Estimated by a model fitted to DFT

When TiC(100) on top of Nb3Al2C(110) is calculated with estimated r²SCAN+rVV10, the interfacial work of separation is 3.2 J/m2.
We ran estimated r²SCAN+rVV10 on MgBr2(0001) on top of TlInS2(0001) and found that its interfacial work of separation is 0.2 J/m2.